Compound, Symmetry, System, Method, Result
Co3Al8, C2/m, (113) surface, ML-RPBE, oxygen adsorption energy calculated with the RPBE functional -1.36 eV
Pt3HgH, "P21/c, #14", (20-1) surface plane, ML-DFT-r2SCAN, meta-GGA (r2SCAN) adsorption energy for *H -0.57 eV
Zr5Zn19P12, "P-62m, #189", (10-10) surface plane, ML-RPBE, hydrogen adsorption energy calculated with the RPBE functional -0.51 eV
Gd3O4, "P-31m, #162", (2-1-12) surface plane, an ML model of the study of adsorption in HSE06 (starting from r2SCAN's structures), HSE06 adsorption energy of H -0.86 eV
Co2FeSc, "Fm-3m, #225", (110) surface plane, ML-RPBE, hydrogen adsorption energy calculated with the RPBE functional -0.73 eV
Mn3Al4Ir6, "P4/mmm, #123", (102) surface plane, "ML-BEEF-vdW, on RPBE's structures", adsorption energy ΔE_H calculated with the BEEF-vdW functional -0.67 eV
KAgNi2V2O8, "P21/m, #11", (10-1) surface plane, ML-RPBE, carbon adsorption energy calculated with the RPBE functional 4.24 eV
MgNi3Ga2, "P4/mmm, #123", (110) surface plane, an ML model of the study of adsorption in HSE06+D4 (starting from r2SCAN's structures), "H* adsorption energy ΔE_ads (hybrid DFT, HSE06+D4) -0.83 eV"